| Compound | Space group | Functional | c-axis hole effective mass [m_e] |
|---|---|---|---|
| cesium lithium titanium sulfide Cs2Li2TiS4 | C222, No. 21 | ML-r2SCAN+rVV10 | 1.43 |
| CuTe3H | Pmna, No. 53 | ML-DFT-r2SCAN | 1.04 |
| BaSrAsAcO6 | P4_2/nnm, No. 134 | ML-DFT-r2SCAN | 3.4 |
| K2Sc2P2O | I4/mmm, No. 139 | ML-DFT-r2SCAN | 2.63 |
| potassium niobium sulfide K3NbS4 | Pnma, No. 62 | ML-r2SCAN+rVV10 | 5.8 |
| thulium ruthenium hydride TmRuH6 | R-3m, No. 166 | ML-DFT-r2SCAN | 1.48 |
| PtS2O5 | C2/c | ML-r2SCAN+rVV10 | 0.94 |
| mercury manganese aluminum sulfide HgMnAl4S8 | P-3m1, No. 164 | ML-r2SCAN+rVV10 | 21.2 |
| thallium calcium lanthanum bromide TlCaLaBr6 | P-31c, No. 163 | ML-r2SCAN+rVV10 | 0.69 |
| Sr2YGaSe5 | Cmc21 | ML-r2SCAN+rVV10 | 2.07 |
| cesium indium chloride Cs4InCl5 | I4, No. 79 | ML-r2SCAN+rVV10 | 2.10 |
| calcium bismuth tantalum oxide Ca2BiTaO6 | R-3, No. 148 | ML-DFT-r2SCAN | 1.04 |